formula	space group	system	functional	remark	result
(01-1) NbZr<sub>6</sub>GdO<sub>16</sub> surface	P1	from the bulk band edges	ML-DFT-HSE06	-	IP 7.6 eV
Li<sub>7</sub>SrNa<sub>3</sub>Ba<sub>2</sub>As<sub>6</sub>	C2	-	ML-r2SCAN+rVV10	-	average lattice thermal conductivity κ<sub>L</sub> at 300 K without isotope scattering (Boltzmann transport equation, r2SCAN) 1.5 W/m·K
Mg<sub>0.1875</sub>Zn<sub>0.8125</sub>O/In<sub>0.0625</sub>Al<sub>0.875</sub>Ga<sub>0.0625</sub>N interface, strained to GaN (0001)	-	-	ML-HSE06 with spin–orbit coupling	this method failed a lab check	E<sub>v</sub>(Mg<sub>0.1875</sub>Zn<sub>0.8125</sub>O) - E<sub>v</sub>(In<sub>0.0625</sub>Al<sub>0.875</sub>Ga<sub>0.0625</sub>N) 0.4 eV
In<sub>0.1875</sub>Al<sub>0.8125</sub>As<sub>0.6875</sub>Sb<sub>0.3125</sub>/Al<sub>0.5</sub>Ga<sub>0.5</sub>As<sub>0.25</sub>Sb<sub>0.75</sub> interface, strained to GaAs (110)	-	-	ML-HSE06 with spin–orbit coupling	this method failed a lab check	E<sub>c</sub>(Al<sub>0.5</sub>Ga<sub>0.5</sub>As<sub>0.25</sub>Sb<sub>0.75</sub>) - E<sub>c</sub>(In<sub>0.1875</sub>Al<sub>0.8125</sub>As<sub>0.6875</sub>Sb<sub>0.3125</sub>) 0.1 eV
As	R-3m	dilute Si dopant	ML-r2SCAN+rVV10	-	solution energy relative to the elemental solute 0.4 eV
Cu<sub>4</sub>HgLa	P-6m2	-	ML-DFT-r2SCAN	-	enthalpy of formation -0.2 eV atom⁻¹
TmTl (111) (Pm-3m) on Ga<sub>7</sub>Te<sub>10</sub> (01-12) (R32)	-	-	ML-r2SCAN+rVV10 with HSE06 band edges	this method failed a lab check; 4f levels left out	φ<sub>Bn</sub> 0.7 eV
AlGaInAs<sub>3</sub>	Imm2	-	ML-r2SCAN+rVV10	-	average lattice thermal conductivity κ<sub>L</sub> at 300 K without isotope scattering (Boltzmann transport equation, r2SCAN) 20 W/m·K
Ta3RhGe2C	F-43m	(100) surface	an ML model of the study of adsorption in HSE06+D4 (starting from r2SCAN's structures)	-	HCOO adsorption energy (HSE06+D4) -3.2 eV
MgZr2Ga9	P-421m	(102) surface	ML-DFT-r2SCAN	-	H adsorption energy (r2SCAN) -0.3 eV
(130) AlNb<sub>4</sub>C<sub>2</sub> surface	Cmcm	-	ML-RPBE	-	E<sub>ads</sub>(O) from RPBE -2.2 eV
bilayer Ni2PTe2	-	-	ML-r2SCAN+rVV10	this method failed a lab check	work of separation 0.36 J m⁻²
C<sub>9</sub>H<sub>20</sub>Br<sub>4</sub>ClN	I-4	-	ML-r2SCAN+rVV10	-	hole mass 9 m_0
WCaO<sub>4</sub>	I4<sub>1</sub>/a	H<sub>i</sub>	an ML model of the study of a defect (r2SCAN, against HSE06's band edges)	further charges may be stable	E<sub>f</sub>(defect) at E<sub>F</sub> = (E<sub>V</sub> + E<sub>C</sub>)/2 for the most favorable chemical potentials 1.0 eV
Al<sub>2</sub>Sc	P6<sub>3</sub>/mmc	-	ML-r2SCAN+rVV10	-	enthalpy of formation -0.5 eV atom⁻¹
Mg<sub>2</sub>La<sub>10</sub>Ge<sub>3</sub>N<sub>8</sub>	C2/m	-	ML-DFT-r2SCAN	-	shear modulus G 47 GPa
orthorhombic SrF<sub>2</sub>	-	O<sub>F</sub>	ML-DD-RSH-CAM	further charges may be stable	acceptor ionization energy (-/0) 7.1 eV
Cr<sub>7</sub>La<sub>2</sub>N<sub>9</sub>	C2/m	-	ML-DFT-HSE06	-	enthalpy of formation -0.9 eV atom⁻¹
SrCaFe2Si2	P-62m	-	ML-DFT (LDA)	-	shear modulus G 35 GPa
CoGe (100) (C2/m) deposited on MnGa (101) (P4/mmm)	-	-	ML-r2SCAN+rVV10	this method failed a lab check	work of separation 2.8 J m⁻²
Al0.8125Ga0.1875As0.125Sb0.875/GaAs0.5Sb0.5 on In0.9375Al0.0625As(001)	-	-	ML-HSE06 with spin–orbit coupling	this method failed a lab check	E<sub>v</sub>(Al<sub>0.8125</sub>Ga<sub>0.1875</sub>As<sub>0.125</sub>Sb<sub>0.875</sub>) - E<sub>v</sub>(GaAs<sub>0.5</sub>Sb<sub>0.5</sub>) -0.3 eV
largely disordered PtY on amorphous Al2O3	-	-	ML-DFT-r2SCAN	a learned potential made the glass	unrelaxed W<sub>ad</sub> 3.6 J m⁻²
IrNi<sub>2</sub>CuO<sub>6</sub>	R3	-	ML-r2SCAN+U	-	bulk modulus B<sub>0</sub> 186 GPa
V<sub>3</sub>TiO<sub>8</sub>	Cc	-	ML-DFT-HSE06	-	electronic dielectric constant 5.3